YTaPt2Si2 (Pmn21) by ML-r2SCAN -> bulk over shear modulus 2.16
cubic Ga6La16Mg7 (Fm-3m) by ML-LDA -> states at Fermi level 1.07 per eV per atom
tetragonal Al14Ga (P4_2/mnm) by ML-r2SCAN -> absorption of a small sphere in water (700 to 1350 nm) 0.667 μm²/μm³
trigonal In5La3O14Pd (P321) by ML-r2SCAN -> electron mass (in the ab plane) 9.5 m_e
Na6Pt2O7 (P-1) by ML-r2SCAN -> r2SCAN gap without the coupling 1.19 eV
monoclinic GaLa4Sn (C2/m) by ML-r2SCAN -> highest plasma frequency 2.96 eV
triclinic CrO6SnTe (P1), at a temperature of 300 K by ML-r2SCAN -> four phonon percent of heat carrying phonons scattering 2.58
monoclinic Ca7Cr3O2 (Cm) by ML-r2SCAN -> elastic constant (C33) 72 GPa
tetragonal Al2Gd4La3Mn2Pt8Zn7 (P-4m2) by ML-r2SCAN -> magnetic moment 0.001 μB per atom
tetragonal Sn(110) on tetragonal NbGa3(101) by ML-r2SCAN+rVV10 -> contact potential 0.01 eV
tetragonal AlFeK2Si2 (P-4m2) by ML-LAK -> lead of parallel spins over the best other order -69 meV per magnetic atom
orthorhombic Li2Mg2S4SiTe (Imm2) by ML-r2SCAN -> cohesive energy 3.82 eV/atom